Estimates, from a fitted model

Columns: ML-estimated fundamental band gap [eV]; ML-estimated thermal conductivity [W/(cm K)]; ML-estimated nanoindentation hardness [GPa]; ML-estimated highest phonon frequency [THz]; ML-estimated bulk modulus [gigapascals]
Ag2B2Cd2Ga2S9 | 2.8 0.0092 3.3 19.7 74
Hg2SiSe4 | 1.6 0.0062 1.4 12.9 40.9
AlAs0.78N0.22 | 1.6 0.085 6.3 17.5 92
InSb0.96Bi0.04 [F-43m, #216] | 0.16 0.067 2.5 5.40 47.4
Sr3GeSb2Se7.85Te0.15 | 1.1 0.00412 1.6 8.08 36.0
KMg3.84Zn0.16P3O12 | 7.3 0.0263 6.9 35.1 84
Ga0.9Cu0.5Se3.1 | 1.4 0.0212 2.0 8.11 31.9
Cu0.7Mn0.3CSKF0.04 | 2.4 0.0165 2.1 36.3 30.3
KCo2AgBr1.25Cl0.75O3 | 2.2 0.0163 2.6 21.1 34.8
MgCs2Ge2S6 | 3.1 0.0083 2.0 14.3 19.9
Mo2GaAsN4 [I-42m, #121] | 1.1 0.124 10 24.2 206
La7As3H6Se15S6 | 1.8 0.0087 1.6 40.8 32.1
Er2Ba3As4S16 | 2.5 0.0096 2.0 13.6 31.7
Ho8Te7O5 | 1.6 0.0256 3.7 12.8 63
ZnPH5C2O4 | 5.6 0.0130 1.9 95.4 21.9
TlCaZrI7 [Cmcm] | 2.5 0.00392 0.9 6.45 12.4
Ba2.25Ag2Sn2Hg0.75S8 | 2.3 0.00440 1.7 10.9 39.4
CrLa2BaO7 [P2_1/c, #14] | 2.1 0.0148 4.6 27.2 80
Nb2V4O15 | 2.4 0.0378 5.4 30.3 70
K0.04Cs0.96F | 9.7 0.0073 0.44 4.80 24.6
Ca0.37Sn0.63Se | 1.1 0.0098 1.3 5.58 49.4
SrFe0.2Cu0.8SF | 2.1 0.0181 3.0 11.0 75
Tl2HgSe5 [Pnma] | 1.3 0.00452 0.70 7.02 24.8
In2S10Sn3Zn | 2.1 0.0121 2.2 11.4 40.8